A fitted model's guesses for materials that may not exist (not calculations):

With ML-r2SCAN+rVV10 with HSE06 band edges, we obtain for orthorhombic Ag₃PS₄ (010)/cubic ZnGa₂O₄ (100) a valence band offset (Ag₃PS₄ relative to ZnGa₂O₄) of 2.6 eV. With ML-r2SCAN+rVV10 with HSE06 band edges, we obtain for cubic KMgF₃ (100)/cubic Li₂Te (111) a valence band offset (KMgF₃ relative to Li₂Te) of -5.4 eV. Calculations on cubic NaCl (110)/tetragonal CuGaS₂ (101) with ML-r2SCAN+rVV10 with HSE06 band edges yield a valence band offset (NaCl relative to CuGaS₂) of -3.2 eV. With ML-r2SCAN+rVV10 with HSE06 band edges, we obtain for P-6m2 InSe(0001) on I4/mmm BaO2(110) a valence band offset (InSe relative to BaO₂) of -0.2 eV.